ML estimates (not first-principles results).

As₂InOTi₂ [I4/mcm, tetragonal]; ML-r2SCAN meta-GGA; K0: 71 GPa
BaO₆TeTi [P312, trigonal]; ML-r2SCAN meta-GGA; K0: 99 GPa
CaS₂Zn [R3̄m, rhombohedral]; ML-r2SCAN+rVV10; K0: 64 GPa
Al₂Nd₅O₂ [Cmce, orthorhombic]; ML-r2SCAN meta-GGA; K0: 70 GPa